Rough figures, taken from calculations and perturbed at random

approximate DFT (r2SCAN) run on zinc telluride, diffusion of the Al(Zn)-V(Zn) complex, q = -1 finished: barrier to long-range migration in three dimensions = 1.08 eV
approximate hybrid DFT (HSE06) run on cubic scandium sesquioxide, Si(Sc)-N(O) pair (remark: N_O–Si_Sc(+6) may not be converged; the host may rearrange around N_O–Si_Sc(+6)) finished: (6+/5+) thermodynamic transition level above the valence band edge = 0.33 eV